The numbers that follow are not calculations or measurements: all are machine-learned estimates of what the specified method would give. Some random noise has been added.

For a system consisting of an interface holding 1/3 ML of P between Ta(110) and M′-fergusonite-structured YTaO4(010) (remark: this method failed a lab check: a work of adhesion's change between two substrates), the ML-estimated r²SCAN+rVV10 work of separation after relaxation is about 0.62 J/m2.
For Ir(001) on rhenium trioxide-structured ReO3(110) with H at 9.3 atoms per nm² where the two meet (remark: not checked against measurements), the relaxed separation energy per unit area expected from ML-estimated DFT (r2SCAN) is 0.11 J/m2.
The ML-estimated r²SCAN+rVV10 relaxed work of adhesion for TiN(001) on Zr-terminated orthorhombic perovskite-structured SrZrO3(010) with F at a dose of 1.3e15 cm^-2 where the two meet (remark: this method failed a lab check: a work of adhesion's change between two substrates) is 1.6 J/m2.
If you need the film-substrate work of separation (including relaxation, with the impurity remaining on the surface where it is more stable) for a layer of Bi(0001) on a substrate of Al-terminated 211 MAX-structured V2AlC(0001) with 10.4 atoms of B per square nanometre sandwiched between them (remark: this method has passed no lab check, and failed one on pairs that react), ML-estimated r²SCAN+rVV10 gives 0.4 J/m2.
